None of the values below was calculated or measured; each is a machine-learned estimate of what the named method would yield. Some random noise has been added.

If you need the binding energy (neutral pair from neutral constituents, > 0 is attractive) for the complex formed by S on the O site and Na in an interstitial position (S_O–Na_i) in wurtzite ZnO, ML-predicted HSE06 gives about 0.1 eV.
ML-predicted HSE06 binding energy (positive if they attract) (between neutral defects) for Ge on Sn's site next to Zr on Sn's site in rutile SnO2 (P42/mnm): 0.10 eV.
For a system consisting of a defect pair of indium-site cadmium and a gold interstitial defect (Cd_In–Au_i) in IGZO (P2/m, ordered mixed crystal), the ML-predicted HSE06 binding energy (positive if they attract) (between neutral defects) is about 1.5 eV.
Result for interstitial gold neighboring a native zirconium interstitial in ZrSiO4 (#141), ML-predicted HSE06 level, binding energy (positive if they attract) (between neutral defects): 2.5 eV.
The binding energy (positive if they attract) (between neutral defects) obtained with ML-predicted HSE06 for the complex formed by a Ru interstitial and a Hf interstitial in wurtzite beryllium oxide is 0.68 eV.
At the ML-predicted HSE06 level, the binding energy (positive if they attract) (between neutral defects) for a substitutional bromine impurity at the sulfur site adjacent to a substitutional nitrogen impurity at the sulfur site (Br_S–N_S) in tungstenite (WS2) (P63/mmc, #194) is 1.47 eV.
